A fitted model's guesses.

Calculations on Pb6LaO7Cl (C2/m) with ML-r2SCAN+rVV10 yield a mean electron mass of 0.51 m_e.
Calculations on monolayer SnSe2 on In(101) with ML-r2SCAN+rVV10 with HSE06 band edges (remark: this method failed a lab check) yield an electron barrier of 0.03 eV.
Calculations on the (10-12) face of ordered Mg0.2Zn0.8Te (P3m1) with ML-r2SCAN+rVV10 yield a surface energy of 0.43 J/m2.
Calculations on the (21-31) face of BaY2ReIrH12 (R3m) (from the bulk band edges) with ML-HSE06 hybrid DFT yield an ionization energy of 4.61 eV.
With ML-r2SCAN meta-GGA, we obtain for the (111) face of RaCu3O4 (Cmmm) (from the bulk band edges) an ionization energy of 4.13 eV.
With ML-r2SCAN+rVV10, we obtain for hexagonal Tb (0001)/Nowotny–Juza LiZnP (110) (remark: this method failed a lab check) a work of separation of 2.04 J/m².
With ML-r2SCAN meta-GGA, we obtain for CaMg5Ta2O2N6 (P1) an estimated band gap of 2.00 eV.
With ML-HSE06 hybrid DFT, we obtain for In9Fe3AgAs2Se14 (P63/m) an estimated band gap of 1.28 eV.
With ML-r2SCAN+rVV10, we obtain for fluorite-type PtIn2 (110)/tetragonal BiOI (001) (remark: this method failed a lab check) a work of separation of 0.32 J/m².
Calculations on La6Nb5ZnPd2Au4 (P4/mmm) with ML-r2SCAN meta-GGA yield an estimated band gap of 0.00 eV.
With ML-r2SCAN+rVV10 with HSE06 band edges, we obtain for tetragonal TeO2 (100) on top of monoclinic As2Se3 (010) a valence offset (film less substrate) of -0.96 eV.
With ML-r2SCAN+rVV10 with HSE06 band edges, we obtain for an orthorhombic ScSi (010) contact to wolframite-type InNbO4 (010) (remark: this method failed a lab check) an electron barrier of 0.73 eV.